Estimated by a model fitted to DFT

We ran ML-r²SCAN+rVV10 on a P6/mmm VB2(10-12)/Fm-3m Ca(110) stack and found that its work of separation is 2.6 J/m².
We ran ML-r²SCAN+rVV10 on an I4/mcm CuAl2(110)/Pm-3m TiIr3(111) stack and found that its work of separation is 4.79 J/m².
When a P6_3/m Nb3S4(11-20)/I4_1md TaAs(001) stack is calculated with ML-r²SCAN+rVV10, the work of separation is 2.46 J/m².
When a Pnma SrRuO3(100)/I4/mcm Ta2B(101) stack is calculated with ML-r²SCAN+rVV10, the work of separation is 4.13 J/m².
We ran ML-r²SCAN+rVV10 on a C2/m BiSe2(100)/Pn-3m Cu2O(110) stack and found that its work of separation is 1.3 J/m².
We ran ML-r²SCAN+rVV10 on I4/mmm HfH2(112) on I41md NbAs(001) and found that its work of separation is 2.96 J/m².
When a Fm-3m Ag(111)/I-4 Ni3P(110) stack is calculated with ML-r²SCAN+rVV10, the work of separation is 2.09 J/m².
When a P4_2/mnm TaO2(100)/Immm Li2PdO2(011) stack is calculated with ML-r²SCAN+rVV10 (remark: this method failed a lab check: work of separation), the work of separation is 2.49 J/m².
When a Cmcm ZrSi(010)/P6_3/mmc Mg(0001) stack is calculated with ML-r²SCAN+rVV10, the work of separation is 2 J/m².
When a R-3 Pd20Te7(11-20)/R-3m RbHoSe2(10-14) stack is calculated with ML-r²SCAN+rVV10 (remark: this method failed a lab check: work of separation), the work of separation is 0.91 J/m².
We ran ML-r²SCAN+rVV10 on Al(001) on top of TaN-terminated Ta2N(11−21) (ε-Fe2N type) (remark: this method has passed no lab check, and failed one on pairs that react) and found that its work of separation is 3.08 J/m².
We ran ML-r²SCAN+rVV10 on a P-62m Pd2Ge(10-10)/Fd-3m ScNi2(100) stack and found that its work of separation is 3.86 J/m².
When a Fm-3m ThN(111)/Pm-3n Nb3Pt(100) stack is calculated with ML-r²SCAN+rVV10, the work of separation is 3.51 J/m².
When I4/mmm Y2BiO2(001) on P-6m2 WC(10-10) is calculated with ML-r²SCAN+rVV10, the work of separation is 3.37 J/m².
We ran ML-r²SCAN+rVV10 on a P-6m2 InSe(0001)/I4/mmm Sr4As2O(001) stack and found that its work of separation is 0.44 J/m².
We ran ML-r²SCAN+rVV10 on a P6_3/mmc MnBi(10-10)/F-43m AlSb(100) stack (remark: this method failed a lab check: work of separation) and found that its work of separation is 1.16 J/m².
When a Pm-3m Ba3SnO(100)/R-3m PdCoO2(0001) stack is calculated with ML-r²SCAN+rVV10, the work of separation is 3.88 J/m².
When a F-43m ZnTe(110)/Pnma GeS(001) stack is calculated with ML-r²SCAN+rVV10, the work of separation is 0.26 J/m².
When Na(110) on top of La-terminated La2SiO5(010) (X1 oxyorthosilicate type) is calculated with ML-r²SCAN+rVV10 (remark: this method failed a lab check: a work of adhesion's change between two substrates), the work of separation is 0.49 J/m².
We ran ML-r²SCAN+rVV10 on a Pnma BeAl2O4(010)/I4/mmm Rb2CaH4(001) stack and found that its work of separation is 0.99 J/m².
When Cmmm Nb5B6(010) on Pm-3m ZrRu(100) is calculated with ML-r²SCAN+rVV10, the work of separation is 6.7 J/m².
We ran ML-r²SCAN+rVV10 on a P6_3/mcm Hf5Ge3(10-11)/Pa-3 CuS2(110) stack and found that its work of separation is 4 J/m².
We ran ML-r²SCAN+rVV10 on Fm-3m Al(111) on C2/m Nb6C5(11-1) and found that its work of separation is 3.11 J/m².
When an I4/mmm TiAl3(001)/P6_3/mmc SrCuAs(10-10) stack is calculated with ML-r²SCAN+rVV10 (remark: this method failed a lab check: work of separation), the work of separation is 1.7 J/m².
When an I4/mmm Mn2Au(001)/P4_132 Ta3Al2C(100) stack is calculated with ML-r²SCAN+rVV10, the work of separation is 3.96 J/m².
We ran ML-r²SCAN+rVV10 on an Ibam Ti6Ge5(110)/P4/mmm MnPd(110) stack and found that its work of separation is 3.2 J/m².
When P-3m1 Mg3Sb2(0001) on Cmc21 Cs2S3(110) is calculated with ML-r²SCAN+rVV10, the work of separation is 0.52 J/m².
We ran ML-r²SCAN+rVV10 on a P6_3/mmc ScTe(10-13)/P-3m1 CaZn2P2(0001) stack (remark: this method failed a lab check: work of separation) and found that its work of separation is 1.3 J/m².
We ran ML-r²SCAN+rVV10 on a Pnma Cr3C(011)/Pm-3m TiIr3(110) stack and found that its work of separation is 5.71 J/m².
We ran ML-r²SCAN+rVV10 on R3m NiS(02-21) on Fm-3m LaTe(100) and found that its work of separation is 1.85 J/m².
When Fm-3m PtIn2(111) on R-3c Ti2O3(0001) is calculated with ML-r²SCAN+rVV10, the work of separation is 1.67 J/m².
We ran ML-r²SCAN+rVV10 on an Im-3m Li(110)/P6_3/mmc Ho(0001) stack and found that its work of separation is 1.53 J/m².